{"formula": "Mg₃AgSb₃", "sg": "P2₁, no. 4", "case": "(1 0 1) slab, from the bulk band edges", "xc": "ML-HSE06 hybrid DFT", "ionization potential [eV]": 4.6}
{"formula": "Ge₂S₃", "sg": "C2/m, no. 12", "case": "(1 0 -1) slab, from the bulk band edges", "xc": "ML-r2SCAN+rVV10", "ionization potential [eV]": 6.2}
{"formula": "chalcopyrite copper aluminium ditelluride", "case": "(0 0 1) slab, from the bulk band edges", "xc": "ML-HSE06 hybrid DFT", "ionization potential [eV]": 5.6}
{"formula": "BaSrYTaO₆", "sg": "P4₂/n, no. 86", "case": "(1 0 0) slab, from the bulk band edges", "xc": "ML-r2SCAN meta-GGA", "ionization potential [eV]": 6.1}
{"formula": "ThRhSb", "sg": "F-43m, no. 216", "case": "(1 0 0) slab, from the bulk band edges", "xc": "ML-HSE06 hybrid DFT", "ionization potential [eV]": 4.1}
{"formula": "CdZn₃Sb₂Te₃", "sg": "P222₁, no. 17", "case": "(1 2 0) slab, from the bulk band edges", "xc": "ML-r2SCAN+rVV10", "ionization potential [eV]": 5.0}
{"formula": "GdNbO₄ (gadolinium orthoniobate)", "sg": "I-4, no. 82", "case": "(1 1 1) slab, from the bulk band edges", "xc": "ML-HSE06 hybrid DFT", "ionization potential [eV]": 8.4}
{"formula": "RbAuF₆", "sg": "R-3m, no. 166", "case": "(0001) slab, from the bulk band edges", "xc": "ML-HSE06 hybrid DFT", "ionization potential [eV]": 10.1}